Machine-learning estimates, not calculations

## ordered Hf0.5Zr0.5O2 (space group No. 7), La replacing Zr next to Ba replacing Zr, ordered alloy structure
surrogate HSE06 hybrid DFT results
association energy for neutral defects (positive = bound): 0.32 eV

## wurtzite GaN, Ti replacing Ga next to Na replacing Ga
estimated HSE06 hybrid DFT results
association energy for (Na_Ga–Ti_Ga)^{+} from Na_Ga^{0} + Ti_Ga^{+} (positive = bound): 0.47 eV

## monoclinic HfO2, Mn replacing Hf next to In replacing Hf
ML-predicted HSE06 hybrid DFT results
association energy for (In_Hf–Mn_Hf)^{0} from In_Hf^{-} + Mn_Hf^{+} (positive = bound): 0.4 eV

## quartz (SiO2) (space group No. 154), Cr in an interstitial position next to Mg replacing Si
estimated HSE06 hybrid DFT results
association energy for (Mg_Si–Cr_i)^{0} from Mg_Si^{-} + Cr_i^{+} (positive = bound): 3.79 eV

## diamond cubic Si (space group No. 227), H in an interstitial position next to Be in an interstitial position
ML-predicted HSE06 hybrid DFT results
association energy for (Be_i–H_i)^{+} from Be_i^{0} + H_i^{+} (positive = bound): 1.75 eV

## cubic GaP, Li in an interstitial position next to H in an interstitial position
surrogate HSE06 hybrid DFT results
association energy for (H_i–Li_i)^{2+} from H_i^{+} + Li_i^{+} (positive = bound): -0.26 eV

## w-AlN, Si replacing Al next to La replacing Al
estimated HSE06 hybrid DFT results
association energy for Fermi energy at the conduction band edge (positive = bound): 0.63 eV

## 3C-SiC (space group F-43m), P on Si's site next to Se on C's site
surrogate HSE06 hybrid DFT results
association energy for (P_Si–Se_C)^{2+} from P_Si^{+} + Se_C^{2+} + e⁻ (positive = bound): -0.75 eV

## rutile GeO2, Ti replacing Ge next to Sr replacing Ge
ML-estimated HSE06 hybrid DFT results
association energy for Fermi energy at the conduction band edge (positive = bound): 0.19 eV

## zinc-blende CdTe, F in an interstitial position next to Ca replacing Cd
ML-estimated HSE06 hybrid DFT results
association energy for neutral defects (positive = bound): 0.27 eV

## C (space group Fd-3m), Ga on C's site next to Ge on C's site
estimated HSE06 hybrid DFT results
association energy for Fermi energy at the conduction band edge (positive = bound): -2.73 eV

## ZrSiO4 (space group I41/amd), Ga on Si's site next to a vacancy of O
ML-predicted HSE06 hybrid DFT results
association energy for (Ga_Si–V_O)^{2-} from Ga_Si^{-} + V_O^{-} (positive = bound): 0.3 eV